Estimated by a model fitted to DFT

When I4/mcm Ta2B(101) on P-6m2 WC(10-10) is calculated with ML-estimated r2SCAN+rVV10, the work of separation is 4.89 J m⁻².

When Mo<sub>3</sub>Ge (100) [Pm-3n]/Ca<sub>4</sub>P<sub>2</sub>O (001) [I4/mmm] is calculated with ML-estimated r2SCAN+rVV10 (remark: this method failed a lab check: work of separation), the work of separation is 1.84 J m⁻².

We ran ML-estimated r2SCAN+rVV10 on Cu (100) [Fm-3m]/K<sub>2</sub>S<sub>3</sub> (100) [Cmc2<sub>1</sub>] (remark: this method failed a lab check: work of separation) and found that its work of separation is 1.53 J m⁻².

When TbNiSb (110) [F-43m]/ScPtSb (110) [F-43m] is calculated with ML-estimated r2SCAN+rVV10, the work of separation is 2.82 J m⁻².